Surrogate-model predictions (not calculations).

Compound, Symmetry, Method, Electron band mass [m_0]
Sr2InSbO6, C2/m, ML-r2SCAN, 0.3